Estimates for ideal, clean interfaces

ML-estimated r2SCAN+rVV10 gives anti-ThCr2Si2-type Gd2BiO2(001) grown on cubic V3Sn(100) an ideal work of separation of 2.83 J/m².
ML-estimated r2SCAN+rVV10 gives TiSi(210) (FeB type) with a Cu3Au(111) overlayer (remark: this method has passed no lab check, and failed one on pairs that react) an ideal work of separation of 2.83 J/m².
ML-estimated r2SCAN+rVV10 gives tetragonal Nb5Te4(110) grown on tetragonal TiAl3(101) an ideal work of separation of 1.58 J/m².
ML-estimated r2SCAN+rVV10 gives fcc Rh(100) grown on CsCl-type TbZn(111) an ideal work of separation of 4.53 J/m².
ML-estimated r2SCAN+rVV10 gives cubic HoTl(110) grown on hexagonal Co(10-10) an ideal work of separation of 3.12 J/m².
ML-estimated r2SCAN+rVV10 predicts that Pnnm PtGe2(101) on Fddd Sc2Se3(001) (remark: this method failed a lab check: work of separation) has an ideal work of separation of 0.87 J/m².
ML-estimated r2SCAN+rVV10 predicts that A15 Nb3Au(100) grown on orthorhombic Na3AgO2(001) (remark: this method failed a lab check: work of separation) has an ideal work of separation of 1.93 J/m².
ML-estimated r2SCAN+rVV10 gives hexagonal V2AlC(10-10) grown on rhombohedral B6P(10-11) (remark: this method failed a lab check: work of separation) an ideal work of separation of 2.15 J/m².
ML-estimated r2SCAN+rVV10 predicts that Pnnm CuSe2(101) on Pm-3m FeCo(110) has an ideal work of separation of 2.59 J/m².
ML-estimated r2SCAN+rVV10 predicts that rhombohedral LaCuO3(11-20) grown on cubic InAs(110) (remark: this method failed a lab check: work of separation) has an ideal work of separation of 1.5 J/m².
ML-estimated r2SCAN+rVV10 predicts that cubic TbHg(100) grown on AlB2-type YSi2(10-11) has an ideal work of separation of 2.32 J/m².
ML-estimated r2SCAN+rVV10 gives Li3PO4(110) (lithiophosphate type) with a Pd(001) overlayer (remark: this method failed a lab check: a work of adhesion's change between two substrates) an ideal work of separation of 0.63 J/m².
ML-estimated r2SCAN+rVV10 predicts that rhombohedral Ga2O3(01-12) grown on monoclinic HfSe3(001) has an ideal work of separation of 0.39 J/m².
ML-estimated r2SCAN+rVV10 predicts that orthorhombic PtGe(001) grown on cubic LaRh2(100) has an ideal work of separation of 3.02 J/m².
ML-estimated r2SCAN+rVV10 predicts that C2/m BiSe2(10-1) on P21/c ZrO2(110) has an ideal work of separation of 0.73 J/m².
ML-estimated r2SCAN+rVV10 gives trigonal SnS2(0001) grown on rhombohedral Ga2O3(0001) an ideal work of separation of 0.34 J/m².
ML-estimated r2SCAN+rVV10 predicts that β-Mo2N(001) grown on chalcopyrite MgGeAs2(001) (remark: this method failed a lab check: work of separation) has an ideal work of separation of 2.37 J/m².
ML-estimated r2SCAN+rVV10 predicts that NaTl-type LiGa(111) grown on tetragonal Ta2Ni(110) has an ideal work of separation of 3 J/m².
ML-estimated r2SCAN+rVV10 predicts that delafossite PtCoO2(01-12) grown on tetragonal Cs2HgO2(110) (remark: this method failed a lab check: work of separation) has an ideal work of separation of 0.84 J/m².
ML-estimated r2SCAN+rVV10 predicts that trigonal CaI2(0001) grown on tetragonal MgF2(110) has an ideal work of separation of 0.19 J/m².
ML-estimated r2SCAN+rVV10 predicts that rutile RuO2(100) grown on orthorhombic CsS(101) (remark: this method failed a lab check: work of separation) has an ideal work of separation of 0.52 J/m².
ML-estimated r2SCAN+rVV10 gives P63/mmc Mg(0001) on Fm-3m K2Pt(111) (remark: this method failed a lab check: work of separation) an ideal work of separation of 0.62 J/m².
ML-estimated r2SCAN+rVV10 predicts that rhombohedral ZnCO3(10-14) grown on orthorhombic CrSBr(001) has an ideal work of separation of 0.27 J/m².
ML-estimated r2SCAN+rVV10 gives CoSi2(111) (fluorite type) with a TiAl(101) overlayer (remark: this method has passed no lab check, and failed one on pairs that react) an ideal work of separation of 3.48 J/m².